{"compound": "La2FeO4", "space_group": "I4/mmm", "method": "ML-HSE06 + SOC", "hole mass [m_e]": 2.0}
{"compound": "MgSiTeO6", "space_group": "P-31c", "method": "ML-r2SCAN", "hole mass [m_e]": 5}
{"compound": "Cr2SrBaP4O16", "space_group": "P-31m", "method": "ML-r2SCAN+U", "hole mass [m_e]": 6}
{"compound": "ZnCu2SiTe2S2", "space_group": "Fmm2", "method": "ML-HSE06 with spin-orbit coupling where it matters, averaged at 300 K, over all directions", "mean hole mass in HSE06 [mₑ]": 0.4}
{"compound": "Pt10Ho4Ac6O35", "space_group": "C2/m", "method": "ML-r2SCAN", "hole mass [m_e]": 3.1}
{"compound": "GaLi3Cs2O4", "space_group": "P2", "method": "ML-r2SCAN", "hole mass [m_e]": 6}
{"compound": "Ge4TeS3", "space_group": "Pmn21", "method": "ML-r2SCAN+rVV10", "hole mass [m_e]": 0.29}
{"compound": "Si2CO2", "space_group": "P1", "method": "ML-r2SCAN", "hole mass [m_e]": 3}